ML-r2SCAN predicts that Mg15In4FeAg4 [P4/mbm] has a compression modulus of 51.3 GPa.
ML-HSE06 predicts that BaGeP$_2$O$_8$ [P2$_1$, #4] has a high-frequency relative permittivity of 2.70.
ML-r2SCAN gives non-crystalline Si-B-O-N (cation ratio Si:B = 92:8, N/(N+O) = 0.28) (remark: a learned potential made the glass) a static dielectric constant ε$_0$ of 4.83.
ML-HSE06 gives Hg$_4$Na$_3$CsSb$_4$Te$_3$S$_9$ [Cmc2$_1$, #36] a predicted E$_{gap}$ of 1.71 eV.